Estimates for ideal, clean interfaces

With ML-estimated r2SCAN+rVV10, we obtain for P-6m2 WN(0001) on Pm-3m LaSn3(100) an interface separation energy of 3.51 J m-2.
Calculations on I-42d AgAlTe2(110) on P63mc CdSe(11-20) with ML-estimated r2SCAN+rVV10 yield an interface separation energy of 0.28 J m-2.